Surrogate-model predictions

crystal  functional  remark  W_sep [J m-2]
I4/mmm In(001) on Fd-3m MgSc2S4(100)  ML-estimated r²SCAN+rVV10  this method failed a lab check: work of separation  0.65